Output of a DFT surrogate for real and hypothetical materials (not first-principles results).

MgNiPt4Ga2 in P4/mmm
functional: ML-DFT (r2SCAN)
elastic constant (C13): 161 GPa

Au$_3$Pt$_2$Ba in P6/mmm, no. 191
functional: ML-DFT (r2SCAN)
elastic constant (C13): 95 GPa

GaRh$_2$Mg in P4/mmm, no. 123
functional: ML-DFT (r2SCAN)
elastic constant (C13): 112 GPa

Pt$_5$Sn$_2$Co$_2$InMg$_2$ in P4/mbm, no. 127
functional: ML-DFT (r2SCAN)
elastic constant (C13): 111 GPa